Throughout this document, values are a machine-learned model's estimates of what the named functional would produce, not calculations or measurements. Some random noise has been added.

In ML-HSE06, the total association energy (energy released when the vacancy and all dopants come together, all species neutral) associated with a vacancy decorated with one As and two Se on adjacent substitutional sites in silicon is 7.10 eV.
For the Zr_Ge substitutional defect next to P substituting for Si in SiGe (F-43m), the pairing energy (isolated neutral defects minus neutral pair, positive if bound) expected from ML-HSE06 is 1.42 eV.
ML-HSE06 puts the interstitial detachment energy (cost of moving the added interstitial far from the cluster, all species neutral) for the defect in Ge made by adding a single Ni interstitial to a vacancy whose nearest neighbours include two Te at 2.4 eV.
Q: What is the ML-HSE06 pair binding energy (energy of the isolated neutral defects minus that of the neutral pair) for a pair of adjacent defects in silicon comprising one Be atom in place of a host Si atom and W at a site normally held by Si? A: about 0.71 eV.
In the case of the nearest-neighbour configuration of Sn occupying one Ge site and substitutional Fe on the Ge site in Ge (remark: all defects neutral), the pairwise binding energy from ML-HSE06 is 0.4 eV.
System: Si (Fd-3m) containing Na on a host lattice site and a single Au atom replacing Si as nearest neighbours; functional: ML-HSE06; complex binding energy (sum of the two neutral formation energies minus that of the neutral pair): about 1.65 eV.
Based on ML-HSE06, the interstitial trapping energy (energy before capture minus energy after, neutral charge states throughout) for Ge containing Mn at an interstitial site attached to the vacancy-dopant cluster Te3V is estimated at 1.76 eV.
Modelling the nearest-neighbour pair of the S-on-Ge substitution and one P atom in place of a host Ge atom in SiGe (F-43m) with ML-HSE06, one finds that the pairing energy (isolated neutral defects minus neutral pair, positive if bound) is about 0.3 eV.
The short answer is that the ML-HSE06 pair stabilization energy (energy saved by combining two neutral defects into a neutral complex) for SiGe containing F occupying one Ge site and an interstitial S atom as nearest neighbours is 3.8 eV.
With the ML-HSE06 functional, the interstitial detachment energy (cost of moving the added interstitial far from the cluster, all species neutral) for Ni at an interstitial site bound to a cluster of one P substituted next to a vacancy in Si (Fd-3m) works out to about 3.9 eV.
For the first-neighbour pair formed by Na occupying one Ge site and one Cu atom in an interstitial position in germanium, the ML-HSE06 pair binding energy (energy of the isolated neutral defects minus that of the neutral pair) is 2.3 eV.
The interstitial-to-cluster binding energy for the complex formed when an extra Cu atom between lattice sites joins a complex of one vacancy and two B on adjoining lattice sites in Si (remark: all defects neutral), according to ML-HSE06, is 3.4 eV.
When a complex of substitutional O on the Ge site and an interstitial Ag atom at nearest-neighbour separation in SiGe, ordered as zinc blende (the real alloy is random) is treated with ML-HSE06, the binding energy (neutral pair relative to its separate neutral parts, positive if bound) is 1.76 eV.
Method: ML-HSE06; property: pair binding strength (energy by which the neutral pair lies below its separate neutral constituents); structure: Zr substituting for Ge and a vacant lattice site side by side in Ge; value: about 2.6 eV.
In this work, the interstitial-to-cluster binding energy for interstitial Hf attached to a cluster of three As substituted next to a vacancy in Ge (Fd-3m) (remark: all defects neutral) at the ML-HSE06 level is 2.31 eV.
When an extra Au atom between lattice sites with Co on the Ge sublattice as its nearest neighbour in SiGe, ordered as zinc blende (the real alloy is random) is treated with ML-HSE06, the binding energy (separated minus paired, all defects neutral) is 1.6 eV.
Turning to a complex of one vacancy and one Be and two Al on adjoining lattice sites in Ge (Fd-3m), the ML-HSE06 overall cluster binding energy (all species neutral, positive when more stable than the fully separated parts) amounts to about 1.4 eV.
Density functional theory with ML-HSE06 puts the sequential binding energy (energy with which the preformed neutral cluster holds one further neutral interstitial) for the S3V cluster in germanium with one Cu atom in an interstitial position attached at 1.99 eV.
